Rough figures, taken from calculations and perturbed at random

compound; case; method; remark; (+1/+2) thermodynamic transition level above the valence band edge [eV]
ferroelectric orthorhombic HfO2; strontium dopant on a hafnium site next to a hydrogen interstitial defect; approximate HSE06; "the host may rearrange around Sr_Hf–H_i(+2); the host may rearrange around Sr_Hf–H_i(+1)"; 0.57